Estimated by a model fitted to DFT

{"compound": "θ-Al2O3", "system": "defect pair of Na on the Al site and Zn on the Al site", "method": "ML-estimated HSE06", "remark": "shallow levels aren't counted", "charge-state transition level (+/0) referenced to the VBM [eV]": 0.59}
{"compound": "HfO2", "space_group": "Pca21", "system": "defect pair of Si on the Hf site and a N interstitial defect", "method": "ML-HSE06", "remark": "shallow levels aren't counted", "charge-state transition level (+/−) referenced to the VBM [eV]": 2.76}
{"compound": "3C-SiC", "space_group": "F-43m", "system": "vacancy of C next to interstitial Mn", "method": "ML-estimated HSE06", "remark": "shallow levels aren't counted", "charge-state transition level (2+/+) referenced to the VBM [eV]": 1.14}